Machine-learning estimates, not calculations

At the ML-r2SCAN+rVV10 level, TbMg(100) deposited on Zr$_5$Si$_3$(10-10) shows a W$_{sep}$ of 2.8 J m-2.

At the ML-r2SCAN+rVV10 level, ScB$_{12}$(110) deposited on BaPd(010) shows a W$_{sep}$ of 2.2 J m-2.